Q: What does ML-r2SCAN give for cubic neodymium vanadate (NdVO₄) (space group I-43m, #217) (T/K = 300)?
A: The lattice thermal conductivity κ_pure of isotopically pure material is 5 W/m-K.

Task: estimate the ML-r2SCAN result for monoclinic Cs₃SbI (space group C2/m, #12) (T/K = 300).
Answer: lattice thermal conductivity κ_pure of isotopically pure material 0.31 W/m-K

Q: What does ML-r2SCAN give for orthorhombic potassium chromate (K₂CrO₄) (space group Fddd, #70) (T/K = 300)?
A: The lattice thermal conductivity κ_pure of isotopically pure material is 1.0 W/m-K.

Q: What does ML-r2SCAN give for monoclinic Bi₂O₂(SO₄) (space group P2₁/c, #14) (T/K = 300)?
A: The lattice thermal conductivity κ_pure of isotopically pure material is 1.0 W/m-K.